Estimated by a model fitted to DFT

Formula, Functional, Interfacial work of separation [J m⁻²]
Y4C5(010) [Pbam]/LiPb(10-11) [R-3m] interface, ML-predicted r²SCAN+rVV10, 1.48